compound	symmetry	method	result
YFeTeO₆	P-31c	ML-r2SCAN+U	cV(298 K) 0.452 J/g·K
Ti3Cu	Immm	ML-r2SCAN meta-GGA	plasma frequency along the direction where it is lowest 2.40 eV